CoAl (110) deposited on molybdenum disilicide-structured WSi$_{2}$ (110)
functional: ML-r2SCAN+rVV10
remark: this method failed a lab check
interfacial cleavage energy: 4.06 J/m^2

RuAl(110) on ThO2(111) (fluorite structure)
functional: ML-r2SCAN+rVV10
remark: this method failed a lab check
interfacial cleavage energy: 1.33 J/m^2

TiN (001) deposited on B-type pentoxide-structured Ta$_{2}$O$_{5}$ (100)
functional: ML-r2SCAN+rVV10
remark: this method failed a lab check
interfacial cleavage energy: 1.09 J/m^2

AgMg(110) on HfSi(210) (FeB structure)
functional: ML-r2SCAN+rVV10
remark: this method failed a lab check
interfacial cleavage energy: 2.04 J/m^2

CuAu(101) on PdCoO2(01−12) (delafossite structure)
functional: ML-r2SCAN+rVV10
remark: this method failed a lab check
interfacial cleavage energy: 1.74 J/m^2

Cu (111) deposited on rhombohedral trifluoride-structured AlF$_{3}$ (11−20)
functional: ML-r2SCAN+rVV10
remark: this method failed a lab check
interfacial cleavage energy: 0.28 J/m^2

Ni(111) on Mo2C(110) (ζ-Fe2N structure)
functional: ML-r2SCAN+rVV10
remark: this method failed a lab check
interfacial cleavage energy: 4.20 J/m^2

Re (0001) deposited on C40-structured TaSi$_{2}$ (0001)
functional: ML-r2SCAN+rVV10
remark: this method failed a lab check
interfacial cleavage energy: 5.30 J/m^2

Ag(001) on AlN(11−20) (wurtzite structure)
functional: ML-r2SCAN+rVV10
remark: this method failed a lab check
interfacial cleavage energy: 1.20 J/m^2

V (110) deposited on Re-terminated rhenium diboride-structured ReB$_{2}$ (0001)
functional: ML-r2SCAN+rVV10
remark: this method failed a lab check
interfacial cleavage energy: 5.87 J/m^2

CuAu(101) on ZrO2(110) (polar orthorhombic hafnia structure)
functional: ML-r2SCAN+rVV10
remark: this method failed a lab check
interfacial cleavage energy: 1.18 J/m^2

Tl (0001) deposited on Sr-terminated orthorhombic perovskite-structured SrZrO$_{3}$ (101)
functional: ML-r2SCAN+rVV10
remark: this method failed a lab check
interfacial cleavage energy: 0.59 J/m^2